Estimated by a model fitted to DFT

ML-HSE06 predicts that Zn at a site normally held by B and a single O interstitial side by side in bulk hexagonal BN (remark: shallow levels aren't counted) has a ε(+1/0) − E_V of 0.36 eV.
ML-predicted HSE06 gives Si on W's site next to a vacancy of W in 2H-WSe2 in P63/mmc (remark: shallow levels aren't counted) a (-2/-3) level measured from the valence band maximum of 1.3 eV.
ML-estimated HSE06 gives Cr on Ge's site next to Sn on Si's site in SiGe, ordered as zinc blende (the real alloy is random) (remark: shallow levels aren't counted) a (+2/0) level measured from the valence band maximum of 0.08 eV.
surrogate HSE06 gives C on O's site next to Ti on La's site in hexagonal La2O3 (remark: shallow levels aren't counted) a +1/0 level relative to the VBM of 3.23 eV.
estimated HSE06 predicts that the Co_i defect with Li at a site normally held by Al as its nearest neighbour in θ-Al2O3 (remark: shallow levels aren't counted) has a (+1/0) level measured from the valence band maximum of 0.78 eV.
ML-HSE06 gives Sn in place of one Zn atom next to a Fe interstitial in zinc-blende ZnS in F-43m (remark: shallow levels aren't counted) a position of the +2/+1 level above the VBM of 1.48 eV.
estimated HSE06 gives the Ge_Si-Cu_i pair in 4H-SiC (remark: shallow levels aren't counted) a thermodynamic charge transition level (+1/-1) from the valence band of 2.7 eV.
ML-HSE06 predicts that B on Hf's site next to K on Hf's site in monoclinic HfO2 (remark: shallow levels aren't counted) has a transition level above valence band (+1/0) of 0.61 eV.
ML-estimated HSE06 gives carbon on the gallium site next to a nitrogen atom occupying an oxygen site in beta-Ga2O3 (remark: shallow levels aren't counted) a +2/+1 level, VBM-referenced of 1.79 eV.
ML-estimated HSE06 predicts that the nearest-neighbour pair of In on the Hf sublattice and one Ta atom in place of a host Hf atom in Hf0.5Zr0.5O2 in hafnia's polar orthorhombic form, with Hf and Zr in alternate (001) planes (remark: shallow levels aren't counted) has a transition level above valence band (-4/-5) of 5.51 eV.
ML-estimated HSE06 predicts that the Mo_Y-F_i pair in bixbyite Y2O3 (remark: shallow levels aren't counted) has a ε(+2/+1) referenced to the valence band edge of 2.1 eV.
ML-estimated HSE06 predicts that potassium in place of one magnesium atom beside carbon on the magnesium site in rock-salt MgO (remark: shallow levels aren't counted) has a thermodynamic charge transition level (+1/-1) from the valence band of 4.62 eV.